Estimated by a model fitted to DFT

ML-predicted r²SCAN+rVV10 predicts that I4/mmm CsAuCl₃(001) with a Fm-3m Rh(100) overlayer (remark: this method failed a lab check: work of separation) has a work of separation of 0.45 J/m².
ML-predicted r²SCAN+rVV10 gives Be(0001) on Sn-ended Ti2SnC(0001) (211 MAX structure) (remark: this method has passed no lab check, and failed one on pairs that react) a work of separation of 1.61 J/m².
ML-predicted r²SCAN+rVV10 predicts that Pm-3m CuAu3(100) on Fm-3m ScS(100) has a work of separation of 1.65 J/m².
ML-predicted r²SCAN+rVV10 predicts that C2/m Ga₄GeO₈(001) with an Im-3m Cr(110) overlayer (remark: this method failed a lab check: work of separation) has a work of separation of 3.39 J/m².
ML-predicted r²SCAN+rVV10 gives I4mm Pb₂ZrTiO₆(110) [perovskite (100)] with a C2/m CuAl(001) overlayer (remark: this method failed a lab check: work of separation) a work of separation of 2.03 J/m².
ML-predicted r²SCAN+rVV10 gives Pnma SrIn₂O₄(001) with a Pmmn RuB₂(110) overlayer (remark: this method failed a lab check: work of separation) a work of separation of 2.39 J/m².
ML-predicted r²SCAN+rVV10 predicts that Fm-3m PbSe(110) with an I-42d AgAlTe₂(110) overlayer has a work of separation of 0.77 J/m².
ML-predicted r²SCAN+rVV10 predicts that F-43m CdTe(110) on Pm-3m RbCaF3(110) has a work of separation of 0.64 J/m².